1. Ca3Ti2Ni15Sb4As3 (#129): ML-hybrid DFT (HSE06) predicted energy gap 0.00 eV
2. Li22BeCl24 (P-42m): ML-hybrid DFT (HSE06) predicted energy gap 7.17 eV
3. FrNiP3O9 (R32): ML-hybrid DFT (HSE06) predicted energy gap 6.13 eV
4. Cs2MgS3 (#57): ML-hybrid DFT (HSE06) predicted energy gap 3.24 eV
5. Ti3Zn2AsO6 (#12): ML-evGW0 predicted energy gap 0.48 eV
6. La4As2O4S5 (R3): ML-hybrid DFT (HSE06) predicted energy gap 3.13 eV
7. PON3H6 (#5): ML-PBE0 predicted energy gap 6.84 eV
8. RaY2Se4 (#62): ML-GW (G0W0 from HSE06) predicted energy gap 3.07 eV
9. Y3InTe6 (R3): ML-hybrid DFT (HSE06) predicted energy gap 1.05 eV
10. Rb3ScV2O8 (#164): ML-DD-r2SCANH with spin-orbit coupling predicted energy gap 6.24 eV
11. NH4F (P-43m): ML-hybrid DFT (HSE06) predicted energy gap 8.33 eV
12. Li3TlW2S8 (#164): ML-hybrid DFT (HSE06) predicted energy gap 2.60 eV